ML-r2SCAN meta-GGA predicts that CaNb2AlMo3Ru3 (Cmcm, #63) has an interband contribution to ε2 at 5 eV of 12.2.

ML-r2SCAN meta-GGA gives Li2HgGeSe4 (P-42m, #111) an average phonon frequency of 178 cm^-1.

ML-r²SCAN+rVV10 predicts that I4/mmm MoSi2(101) on Ia-3 Dy2O3(110) has an interfacial dipole energy of 2.91 eV.

ML-r2SCAN meta-GGA gives PtAl2V2Te7 (P3m1, #156) an estimated smallest direct gap including spin–orbit coupling (SOC) of 0.42 eV.